Rough figures, taken from calculations and perturbed at random

With approximate HSE06, we obtain for the Ga–vacancy pair in diamond cubic silicon a binding energy of the complex for Ga_Si¹⁻ + V_Si⁰ → (Ga_Si-V_Si)¹⁻ (isolated defects minus complex) of 0.83 eV.

Calculations on a defect pair of P substituting for C and F substituting for C in 4H-silicon carbide (space group P63mc) with approximate HSE06 yield a binding energy of the complex for neutral pair from neutral constituents (isolated defects minus complex) of 1.9 eV.

With approximate HSE06, we obtain for a defect pair of Mg substituting for Al and Ca substituting for Al in alpha-aluminum oxide (space group R-3c) (remark: the host may rearrange around Ca_Al–Mg_Al(+2)) a binding energy of the complex for p-type limit, EF = Ev (isolated defects minus complex) of 0.63 eV.

With approximate HSE06, we obtain for a defect pair of In substituting for Ga and C substituting for O in beta-gallium(III) oxide (space group C2/m) (remark: C_O–In_Ga(+4) may not be converged; C_O(+5) may not be converged) a binding energy of the complex for Fermi level at the host's own trapped hole's level (isolated defects minus complex) of -0.95 eV.

With approximate HSE06, we obtain for Si on Hf's site next to interstitial Li in monoclinic HfO2 (space group P21/c) a binding energy of the complex for neutral pair from neutral constituents (isolated defects minus complex) of 1.86 eV.

Calculations on a defect pair of the H interstitial and Fe substituting for Ga in wurtzite gallium nitride (space group P63mc) with approximate HSE06 yield a binding energy of the complex for Fe_Ga⁰ + H_i¹⁺ → (Fe_Ga-H_i)¹⁺ (isolated defects minus complex) of 0.15 eV.

Calculations on a defect pair of Zr substituting for Al and C substituting for N in wurtzite aluminum nitride (space group P63mc) with approximate HSE06 (remark: C_N–Zr_Al(+4) may not be converged; C_N(+5) may not be converged) yield a binding energy of the complex for p-type limit, EF = Ev (isolated defects minus complex) of -1 eV.

Calculations on Al on Hf's site next to N on O's site in HfZrO4 (space group Pc) (an ordered alloy) with approximate HSE06 yield a binding energy of the complex for Al_Hf¹⁻ + N_O²⁺ → (Al_Hf-N_O)¹⁺ (isolated defects minus complex) of 1.31 eV.